Estimates for ideal, clean interfaces

According to ML-estimated r²SCAN+rVV10, Immm V3B4(001) on Fm-3m TiC(100) has an ideal work of separation of 6 J/m².